Values estimated by a neural network for known or invented materials (not simulated directly)

[ML-r2SCAN] MgPdAg5 in P-4m2: resistivity times mean free path along best axis = 10.4 ×10⁻¹⁶ Ω m²